Estimates from a network trained on simulations for materials that may not exist

Cs2ZrI6 [Fm-3m]
functional: ML-r2SCAN+rVV10
energy of formation including the spin-orbit interaction: -1.47 eV/atom

Ba7CoGe14Sb16 [C2/m]
functional: ML-r2SCAN+rVV10
energy of formation including the spin-orbit interaction: -0.40 eV/atom